Estimated by a model fitted to DFT

- Fe (110) in contact with B-terminated MgB$_2$ (10$\bar{1}$4): ML-estimated r²SCAN+rVV10 (remark: this method has passed no lab check, and failed one on pairs that react) interfacial work of separation 3.24 J/m²
- ThN (111)/Cd (0001) interface: ML-estimated r²SCAN+rVV10 interfacial work of separation 1.95 J/m²
- I-42d CdSiAs2(110) on Pnma MgB4(001): ML-estimated r²SCAN+rVV10 interfacial work of separation 1.8 J/m²
- Pnma MoGe2(100) on Pnma Cr3C2(001): ML-estimated r²SCAN+rVV10 interfacial work of separation 3.58 J/m²
- SrNb$_4$O$_6$ (001)/LaOF (101) interface: ML-estimated r²SCAN+rVV10 (remark: this method failed a lab check: work of separation) interfacial work of separation 1 J/m²
- Nb$_3$S$_4$ (11$\bar{2}$0)/CdCN$_2$ (01$\bar{1}$2) interface: ML-estimated r²SCAN+rVV10 (remark: this method failed a lab check: work of separation) interfacial work of separation 0.71 J/m²
- Fd-3m ZnCr2O4(111) on Fd-3m ZnGa2O4(111): ML-estimated r²SCAN+rVV10 interfacial work of separation 2.12 J/m²
- Al$_3$Sc (111) in contact with MgO (110): ML-estimated r²SCAN+rVV10 (remark: this method failed a lab check: a work of adhesion's change between two substrates) interfacial work of separation 1.7 J/m²
- Sc$_3$InN (110)/ThTe (110) interface: ML-estimated r²SCAN+rVV10 interfacial work of separation 1.4 J/m²
- NaHF$_2$ (01$\bar{1}$2)/MgSe (100) interface: ML-estimated r²SCAN+rVV10 interfacial work of separation 0.45 J/m²
- Sc$_3$InN (111)/DyH$_2$ (111) interface: ML-estimated r²SCAN+rVV10 interfacial work of separation 2.04 J/m²
- NbRh$_3$ (110)/hexagonal MoTe$_2$ (0001) interface: ML-estimated r²SCAN+rVV10 (remark: this method failed a lab check: work of separation) interfacial work of separation 1.71 J/m²